A fitted model's guesses for materials that may not exist (not first-principles results).

According to ML-r2SCAN+U and HSE06, NaYNiCrSe6 in P21, monoclinic has an ion-clamped dielectric constant of 10.
At the ML-r²SCAN level, SrRh3Sb2 in C2/m shows a predicted E_gap of 0.0 eV.
At the ML model of the study of adsorption in HSE06+D4 (starting from r2SCAN+rVV10's structures) level, the (116) facet of zirconium cobalt germanide (Zr3Co4Ge7) in I4/mmm, tetragonal shows a S adsorption energy (HSE06+D4) of -2.4 eV.
According to ML-r²SCAN, intermetallic In4Ga5Ag4Sn3 in Cmmm, orthorhombic has a predicted E_gap of 0.0 eV.
At the ML-r2SCAN+rVV10 with HSE06 band edges level, Ni(001) on Ga2O3(01−12) (corundum structure) shows an n-type SBH of 1.4 eV.
At the ML-DD-RSH-CAM level, C on P's site in Ga3PN4 in Cm (remark: further charges may be stable) shows an E(0/−1) - E_VBM of 1.3 eV.
According to ML-r²SCAN, intermetallic LaPt2Ag in Pmma, orthorhombic has a ΔEf of -0.8 eV per atom.
According to ML-r2SCAN+rVV10 with HSE06 band edges, P-3m1 magnesium bromide (0001) on top of P63/mmc yttrium fluorosulfide (0001) has a barrier height for holes going from the film to the substrate of -1.2 eV.
According to ML-r2SCAN+rVV10, amorphous C40H11Si49 (ρ = 2.583 g/cm³) (remark: a learned potential made the glass) has an energy of formation from the elements of 0.2 eV per atom.
According to ML-r2SCAN with hybrid band edges, amorphous Ga0.6B0.4O1.5 on GaN (remark: a learned potential made the glass; this method failed a lab check) has a conduction band offset (insulator relative to the semiconductor) of 1.6 eV.
According to ML-HSE06, the N self-interstitial (N(i)) in praseodymium tungsten nitride (Pr2WN4) in Fddd, orthorhombic (remark: further charges may be stable; 4f levels left out) has an E(+1/0) - E_VBM of 1.0 eV.
At the ML-PBEsol level, the (100) facet of barium zinc silicide (Ba2ZnSi) in Amm2, orthorhombic shows a work function Φ of 2.1 eV.
According to ML-r²SCAN, lanthanum scandium oxide (LaScO3) in P42mc, tetragonal has a predicted E_gap of 4.5 eV.
At the ML-r²SCAN level, TlSrIO6 in R-3, rhombohedral shows an electron effective mass of 0.5 m_e.
According to ML-r2SCAN+rVV10, the (111) facet of mercury scandium selenide (HgSc2Se4) in Fd-3m, cubic (from the bulk band edges) has an E_vac − E_VBM of 4.9 eV.
According to ML-DD-RSH-CAM, O vacancy in GdAl3V4O16 in P-3m1 (remark: further charges may be stable) has an E(+1/0) - E_VBM of 5.2 eV.